Surrogate-model predictions for materials that may not exist (not first-principles results)

Ag3CaTe3 (space group R-3) / ML-HSE06 / predicted band gap: 0.00 eV
Ti3FeNaO8 (space group Cm) / ML-HSE06 / predicted band gap: 3.75 eV